Neural-network predictions for possibly hypothetical materials (not calculations).

With ML-r2SCAN+rVV10 with HSE06 band edges, we obtain for the RbDyS2(0001)/CuGaS2(101) interface, fit 2 (remark: 4f levels left out) a band offset VBM(RbDyS2) − VBM(CuGaS2) of 1.79 eV. Calculations on Pm-3m Na3OCl(110) on Pnnm RuAs2(001), fit 3 with ML-r2SCAN+rVV10 with HSE06 band edges yield a band offset VBM(Na3OCl) − VBM(RuAs2) of -1.48 eV. Calculations on Fm-3m HfO2(110) on Fm-3m PbSe(100) with ML-r2SCAN+rVV10 with HSE06 band edges yield a band offset VBM(HfO2) − VBM(PbSe) of -2.80 eV. Calculations on the CaZn2As2(0001)/La2O2S(0001) interface, fit 2 with ML-r2SCAN+rVV10 with HSE06 band edges yield a band offset VBM(CaZn2As2) − VBM(La2O2S) of 2.40 eV. Calculations on the KCl(100)/AgYTe2(001) interface with ML-r2SCAN+rVV10 with HSE06 band edges yield a band offset VBM(KCl) − VBM(AgYTe2) of -3.61 eV. With ML-r2SCAN+rVV10 with HSE06 band edges, we obtain for the 6H SiC(0001)A/BiGaO3(001) interface a band offset VBM(SiC) − VBM(BiGaO3) of 0.49 eV. With ML-r2SCAN+rVV10 with HSE06 band edges, we obtain for the SrF2(110)/TiO2(112) (I41/amd) interface a band offset VBM(SrF2) − VBM(TiO2) of -1.48 eV. Calculations on the NaO(10-10)/Ba2ZnN2(001) interface with ML-r2SCAN+rVV10 with HSE06 band edges yield a band offset VBM(NaO) − VBM(Ba2ZnN2) of -2.27 eV. Calculations on Fm-3m Ba2MgWO6(111) on C2/m BiS2(10-1) with ML-r2SCAN+rVV10 with HSE06 band edges yield a band offset VBM(Ba2MgWO6) − VBM(BiS2) of -1.30 eV. Calculations on the SrO(100)/Li2O(111) interface with ML-r2SCAN+rVV10 with HSE06 band edges yield a band offset VBM(SrO) − VBM(Li2O) of 0.15 eV. Calculations on the BP(111)B/TiO2(100) (P42/mnm) interface with ML-r2SCAN+rVV10 with HSE06 band edges yield a band offset VBM(BP) − VBM(TiO2) of 2.55 eV. With ML-r2SCAN+rVV10 with HSE06 band edges, we obtain for the ZnSe(111)B/Ag3PSe4(010) interface, fit 2 a band offset VBM(ZnSe) − VBM(Ag3PSe4) of 0.07 eV.